Surrogate-model predictions

compound	system	functional	result
polar orthorhombic HfO2	nearest-neighbor pair of a Cr_i interstitial and lithium in place of one hafnium atom	surrogate HSE06	energy released by the reaction Li_Hf(-3) + Cr_i(+2) → Li_Hf–Cr_i(-1) 2.55 eV
4H-SiC	As in place of one Si atom next to an extra, interstitial Cr atom	surrogate HSE06	energy released by the reaction As_Si(+1) + Cr_i(+1) → As_Si–Cr_i(+2) -0.43 eV